These calculated values have been blurred a little, so none is exact

When As substituting for N next to a C atom occupying a N site in wurtzite GaN is calculated with approximate HSE06, the charge-conserving binding energy for As_N(0) + C_N(-1) → As_N–C_N(-1) is 0.12 eV.